{"compound": "hexagonal YSi₂(10-10) deposited on Ba₃As₂O₈(0001)", "method": "ML-r2SCAN+rVV10 with HSE06 band edges", "remark": "this method failed a lab check", "electron barrier [eV]": 3.02}
{"compound": "tetragonal MoO₂(101) deposited on Ta₂O₅(100)", "method": "ML-r2SCAN+rVV10 with HSE06 band edges", "remark": "this method failed a lab check", "electron barrier [eV]": 1.23}